Surrogate-model predictions.

ML-r2SCAN meta-GGA run on Ta4CrMn [C2/c] finished: ε″ (interband, 1.25 eV) = 36.2
ML-r2SCAN meta-GGA run on Sc3Ti3Mo2 [#10] finished: ε″ (interband, 1.25 eV) = 33.9